# A fitted model's guesses for real and hypothetical materials

Compound & Space group & Theory & Predicted band gap E$_g$ [eV] \\
\hline
hexagonal CsTa3Se6 & P-62m, #189 & ML-hybrid DFT (HSE06) & 0.00 \\
HgCd$_2$BeGe$_4$P$_8$ & I$\bar{4}$ & ML-GW (G0W0 from r²SCAN) & 1.78 \\
Fe3CrO6 & P1 & ML-hybrid DFT (HSE06) & 2.70 \\
vanadium monosulfide (VS) & P6$_3$/mmc & ML-hybrid DFT (HSE06) & 2.60 \\
Ba$_3$P$_4$IrS$_6$O$_7$ & P2$_1$ & ML-hybrid DFT (HSE06) & 2.10 \\
Rb$_2$LiTa$_3$Te$_9$ (rubidium lithium tantalum telluride) & Pn$\bar{3}$ & ML-hybrid DFT (HSE06) & 1.18 \\
BaBePb$_2$S$_4$ (barium beryllium lead sulfide) & P1 & ML-HSE06 with spin-orbit coupling & 1.86 \\
HfSb$_2$O$_6$ & P4$_2$/m & ML-hybrid DFT (HSE06) & 3.20 \\
Ag$_4$HfTe$_4$ (silver hafnium telluride) & R$\bar{3}$c & ML-hybrid DFT (HSE06) & 1.65 \\
Te$_{15}$O$_{32}$Cl$_{24}$ & P1 & ML-hybrid DFT (HSE06) & 2.94 \\
Cs$_2$TlInSb$_2$ (cesium thallium indium antimonide) & P$\bar{1}$ & ML-hybrid DFT (HSE06) & 0.85 \\
AgTiF5 & C2/c & ML-DD-r²SCANH with spin-orbit coupling & 5.52 \\
TaVN (tantalum vanadium nitride) & P4/nmm & ML-hybrid DFT (HSE06) & 0.00 \\
Rb$_2$AsO$_3$F & Pnma & ML-DD-r²SCANH with spin-orbit coupling & 8.52 \\
Gd$_2$BiSb$_3$O$_{12}$ & Cmm2 & ML-hybrid DFT (HSE06) & 3.67 \\
P$_4$Re$_6$O$_{19}$ & Pn$\bar{3}$ & ML-hybrid DFT (HSE06) & 1.45 \\
Ca$_4$SiO$_2$ & P4/nmm & ML-hybrid DFT (HSE06) & 0.49 \\
Mg7In9Bi11 & Cmmm & ML-hybrid DFT (HSE06) & 0.00 \\
Ag9Ge2O8Br & C2/m & ML-hybrid DFT (HSE06) & 1.18 \\
alamosite (lead metasilicate) & - & ML-hybrid DFT (HSE06) & 4.27 \\
SnP$_2$O$_3$Br$_8$ & P$\bar{1}$ & ML-hybrid DFT (HSE06) & 3.57 \\
Al$_3$O$_7$P & P31m & ML-hybrid DFT (HSE06) & 7.06 \\
MgGa$_2$SnAs$_4$ (magnesium gallium tin arsenide) & I$\bar{4}$2m & ML-hybrid DFT (HSE06) & 1.13 \\
LaAgSe$_2$ (lanthanum silver selenide) & Fm$\bar{3}$m & an ML model of an optimally tuned hybrid with spin-orbit coupling & 2.04 \\